Estimates, from a fitted model

# ML-estimated average atomic volume [Å³/atom]
CsSi<sub>6</sub>O<sub>3</sub>N<sub>2</sub>H<sub>4</sub>F<sub>3</sub>: 15.2
SrP<sub>2</sub>Sc<sub>2</sub>S<sub>9</sub>: 23
Nd<sub>0.015</sub>Gd<sub>2.985</sub>Cr<sub>0.01</sub>Sc<sub>1.99</sub>Ga<sub>3</sub>O<sub>12</sub>: 12.7
Hg3Sb2S2Cl8: 27
AlKSiH<sub>2</sub>S<sub>5</sub>: 21
Eu<sub>2</sub>CdHg<sub>2</sub>Te<sub>5</sub>: 32
Cr<sub>2</sub>MgRb<sub>2</sub>H<sub>4</sub>O<sub>10</sub>: 13.4
WO<sub>2</sub>C<sub>2</sub>NF<sub>3</sub>: 15.3
NaSi<sub>2</sub>SnH<sub>2</sub>O<sub>5</sub>F: 13.3
Pr<sub>0.1</sub>Nd<sub>1.9</sub>InGe<sub>2</sub>: 24
Zn<sub>4</sub>Mg<sub>2</sub>Sr<sub>9</sub>O<sub>14</sub>: 14.6
Mg6Rh16Si7: 13.9
Rb2.94Cs0.06Fe2Se4: 31
MoAl<sub>2</sub>O<sub>6</sub>: 9.9
Rb<sub>4</sub>Nb<sub>2</sub>S<sub>11</sub>: 28
F3LiMg: 9.8
Mn<sub>1.2</sub>Zn<sub>0.8</sub>GaNO<sub>2</sub>: 11.8
TaPb2Se2ClO8: 16.4
Gd<sub>0.03</sub>Ta<sub>4</sub>Nb<sub>2.97</sub> (R-3m): 18.1
VLaSe<sub>2</sub>O<sub>8</sub> (Aem2): 13.8
Pb<sub>13</sub>Cs: 32
Co<sub>2</sub>Ba<sub>2</sub>Se<sub>2</sub>OF<sub>2</sub>: 18.9
ZnGe: 18.7
Zn<sub>8</sub>Te<sub>5</sub>: 25